Estimates, from a fitted model

Table. ML-estimated Debye temperature [kelvin].
Zr5Ge2.1Ru0.9, 319
GeTaCoRu, 274
RbTeGe, 159
W3O2N (P4_132), 369
V4Pt3, 354
ReNi3B0.88C0.12, 393
ZnEu2Se4 (Pnma), 202
MgGeP2 (magnesium germanium phosphide), 400